{"formula": "HfRu2Si2 (hafnium ruthenium silicide)", "sg": "No. 139", "xc": "ML-PBEsol", "ρ(300 K) [uOhm cm]": 15}
{"formula": "SrNbO3 (strontium niobium oxide)", "sg": "No. 221", "xc": "ML-PBEsol", "ρ(300 K) [uOhm cm]": 10}
{"formula": "Sr2CuIn8", "sg": "P4/mmm", "xc": "ML-r²SCAN", "ρ(300 K) [uOhm cm]": 24}
{"formula": "MnHg3Rh5Au2 intermetallic", "sg": "No. 59", "xc": "ML-PBEsol", "ρ(300 K) [uOhm cm]": 31}
{"formula": "Mg2PdSi", "sg": "P63/mmc", "xc": "ML-PBEsol", "ρ(300 K) [uOhm cm]": 13}
{"formula": "ScMn4P2 (scandium manganese phosphide)", "sg": "No. 136", "xc": "ML-r²SCAN", "ρ(300 K) [uOhm cm]": 93}
{"formula": "Fe15Cu", "sg": "Pm-3m", "xc": "ML-PBEsol", "ρ(300 K) [uOhm cm]": 13}
{"formula": "Zr4Hg4C3 (zirconium mercury carbide)", "sg": "No. 164", "xc": "ML-r²SCAN", "ρ(300 K) [uOhm cm]": 22}
{"formula": "MgCuZn intermetallic", "sg": "No. 63", "xc": "ML-PBEsol", "ρ(300 K) [uOhm cm]": 6}
{"formula": "Li6GaGe (lithium gallium germanide)", "sg": "No. 123", "xc": "ML-r²SCAN", "ρ(300 K) [uOhm cm]": 16}
{"formula": "Sn4C (tin carbide)", "sg": "No. 63", "xc": "ML-PBEsol", "ρ(300 K) [uOhm cm]": 25}
{"formula": "ThFeZr intermetallic", "sg": "No. 189", "xc": "ML-r²SCAN", "ρ(300 K) [uOhm cm]": 85}
{"formula": "AlNbN4 (aluminum niobium nitride)", "sg": "No. 191", "xc": "ML-r²SCAN", "ρ(300 K) [uOhm cm]": 47}
{"formula": "CaTm5MgS8 (calcium thulium magnesium sulfide)", "sg": "No. 71", "xc": "ML-PBEsol", "ρ(300 K) [uOhm cm]": 23}
{"formula": "Ni2Rh2Zn3 intermetallic", "sg": "No. 62", "xc": "ML-PBEsol", "ρ(300 K) [uOhm cm]": 19}
{"formula": "Tm6Fe4Co36P23", "sg": "P-6", "xc": "ML-r²SCAN", "ρ(300 K) [uOhm cm]": 119}
{"formula": "Ba3Al4Zn11Au5 intermetallic", "sg": "No. 12", "xc": "ML-PBEsol + spin-orbit coupling", "ρ(300 K) [uOhm cm]": 44}
{"formula": "LaCoIr", "sg": "Imma", "xc": "ML-r²SCAN", "ρ(300 K) [uOhm cm]": 49}
{"formula": "HfNbBi2 intermetallic", "sg": "No. 11", "xc": "ML-r²SCAN", "ρ(300 K) [uOhm cm]": 29}
{"formula": "ScPtZn intermetallic", "sg": "No. 63", "xc": "ML-r²SCAN", "ρ(300 K) [uOhm cm]": 16}
{"formula": "In2Sb (indium antimonide)", "sg": "No. 227", "xc": "ML-r²SCAN", "ρ(300 K) [uOhm cm]": 33}
{"formula": "ZnPtAl4 intermetallic", "sg": "No. 123", "xc": "ML-PBEsol", "ρ(300 K) [uOhm cm]": 8}
{"formula": "Zr4PtCu3 intermetallic", "sg": "No. 139", "xc": "ML-PBEsol", "ρ(300 K) [uOhm cm]": 81}
{"formula": "YScPdAu", "sg": "F-43m", "xc": "ML-PBEsol + spin-orbit coupling", "ρ(300 K) [uOhm cm]": 22}
{"formula": "TiCr2Si5 (titanium chromium silicide)", "sg": "No. 43", "xc": "ML-r²SCAN", "ρ(300 K) [uOhm cm]": 60}
{"formula": "Cr(SO4)2", "sg": "No. 146", "xc": "ML-PBEsol", "ρ(300 K) [uOhm cm]": 97}
{"formula": "divanadium nitride", "sg": "No. 164", "xc": "ML-PBEsol", "ρ(300 K) [uOhm cm]": 18}
{"formula": "Zr3AlMo4 intermetallic", "sg": "No. 221", "xc": "ML-r²SCAN", "ρ(300 K) [uOhm cm]": 48}
{"formula": "GdMnGe (gadolinium manganese germanide)", "sg": "No. 62", "xc": "ML-PBEsol", "ρ(300 K) [uOhm cm]": 146}
{"formula": "TiB12 (titanium boride)", "sg": "No. 1", "xc": "ML-r²SCAN", "ρ(300 K) [uOhm cm]": 35}
{"formula": "Si3B2Ga6", "sg": "No. 42", "xc": "ML-r²SCAN", "ρ(300 K) [uOhm cm]": 24}
{"formula": "Ti4Sb5", "sg": "I4/m", "xc": "ML-PBEsol", "ρ(300 K) [uOhm cm]": 51}